Approximate values from a learned model for materials that may not exist:

| compound | method | valence offset (film less substrate) [eV] |
|---|---|---|
| CdZnTe2(112) (P-4m2) [zincblende (110)] grown on AlInAs2(112) (P-4m2) [zincblende (110)] | ML-r2SCAN+rVV10 with HSE06 band edges | -0.04 |
| Sc2O3(110) (Ia-3) grown on AlNbO4(20-1) (C2/m) | ML-r2SCAN+rVV10 with HSE06 band edges | -0.33 |
| YF3(101) (Pnma) grown on PbS(100) (Fm-3m) | ML-r2SCAN+rVV10 with HSE06 band edges | -6.25 |
| CuCl(110) (F-43m) grown on SiB3(010) (Imma) | ML-r2SCAN+rVV10 with HSE06 band edges | 0.17 |